# Properties predicted by machine learning for real and hypothetical materials (not simulated directly)

formula  space group  functional  result
rhombohedral Rh₅Co₃  R-3m  ML-r²SCAN  reflection dip wavelength λ_dip 426 nm
tetragonal Ba₂CaZr₂O₇  I4/mmm  ML-r²SCAN + SOC  linear-in-k valence-band spin-splitting parameter 0.000 eV Å
hexagonal ErPtAs  P-62m  ML-r²SCAN  ω_p,max 2.0 eV
monoclinic ZnSnTe₃WO₃  P2₁  ML-r²SCAN, of the electrons alone, at long wavelengths  refractive index n 3.0